Task: estimate the ML-RPBE result for the La15Cu2Ge14Pt7(131) surface in C2/m.
Answer: adsorption energy of OH by RPBE -1.53 eV